Properties predicted by machine learning for known or invented materials (not first-principles results).

We ran ML-DFT (r2SCAN) on LaCr2In (P4/mmm) and found that its reflectance at a wavelength of 650 nm is 54.0 %. When La2PdSi (P2_1/m, no. 11) is calculated with ML-DFT (r2SCAN), the reflectance at a wavelength of 650 nm is 50.3 %. When Ca3Rh7B2 (R-3m) is calculated with ML-DFT (r2SCAN), the reflectance at a wavelength of 650 nm is 68.7 %. When AlH (P6_3/mmc, no. 194) is calculated with ML-DFT (r2SCAN), the reflectance at a wavelength of 650 nm is 69.3 %. When CaAgGe (Pnma, no. 62) is calculated with ML-DFT (r2SCAN), the reflectance at a wavelength of 650 nm is 41.5 %. When NiCa2AsN (P4/mmm, no. 123) is calculated with ML-r2SCAN+rVV10, the reflectance at a wavelength of 650 nm is 49.6 %. We ran ML-DFT (r2SCAN) on Ru2RhGe (Fm-3m, no. 225) and found that its reflectance at a wavelength of 650 nm is 65.3 %. When Pu4TiPS6 (C2/m, no. 12) is calculated with ML-DFT (r2SCAN), the reflectance at a wavelength of 650 nm is 29.3 %.